Machine-learning estimates, not calculations

At the ML-r²SCAN+rVV10 level, R-3c Cr2O3(0001) on P-3m1 CaMg2Bi2(0001) shows a separation work of 2.77 J m⁻².